FrRbCaH4 (No. 107)
functional: ML-r2SCAN
conduction-band effective mass: 0.67 m_e

Na2PbS2 (C2/c), (101) surface
functional: ML-r²SCAN+rVV10
surface energy σ: 0.36 J m-2

Rb2P3(111) (Fmmm)/CaO(100) (Fm-3m) junction
functional: ML-r²SCAN+rVV10 with HSE06 band edges
valence band discontinuity ΔEv (positive if higher in Rb2P3): 2.15 eV

Zr in the Al matrix (T = 800 K)
functional: ML-r2SCAN
Gibbs free energy of grain boundary segregation: -0.43 eV

Sc3MgN (No. 221)
functional: ML-r2SCAN
shear modulus: 70 GPa

Tb2WO6 (P2/c), (100) surface, from the bulk band edges
functional: ML-HSE06
remark: 4f levels left out
VBM depth below vacuum: 7.46 eV

ZnCaAuGaO3Mo (No. 129)
functional: ML-HSE06+D3
estimated band gap: 0.00 eV

SrTiO3(110) (Pm-3m) on a ZnGa2O4(100) (Fd-3m) substrate, coincidence cell 2
functional: ML-r²SCAN+rVV10
remark: this method failed a lab check
W_sep: 2.80 J m-2

amorphous SiO2/HfO2 interface modified by an oxide layer of 75 at.% Th and 25 at.% La on a cation basis
functional: ML-r2SCAN
remark: a learned potential made the glass; this method failed a lab check; the HfO2 is largely crystalline
Vt shift: -0.457 V

amorphous Si59Y16Mg14Al11 oxynitride with 20% N
functional: ML-r²SCAN+rVV10
remark: a learned potential made the glass
Young's modulus: 114 GPa

AlAs0.5P0.5/Hg0.25Zn0.4375Cd0.3125S on GaAs(001)
functional: ML-HSE06 + spin-orbit coupling
remark: this method failed a lab check
valence band discontinuity ΔEv (positive if higher in AlAs0.5P0.5): 0.63 eV

amorphous SiO2/HfO2 with an oxide layer of 50% Sm and 50% Sn
functional: ML-r2SCAN
remark: a learned potential made the glass; this method failed a lab check; the HfO2 is largely crystalline
Vt shift: -0.259 V